Machine-learning estimates, not calculations

Task: estimate the ML-predicted HSE06 result for Te at a site normally held by O in the first coordination shell of substitutional Ga on the Al site in α-Al2O3 (remark: shallow levels aren't counted).
Answer: thermodynamic charge transition level (+2/+1) from the valence band 1.72 eV

Q: What does ML-estimated HSE06 give for C occupying one O site adjacent to I substituting for O in HfZrO4 in Pc (an ordered alloy) (remark: shallow levels aren't counted)?
A: The ε(-1/-3) above the valence band maximum is 5.16 eV.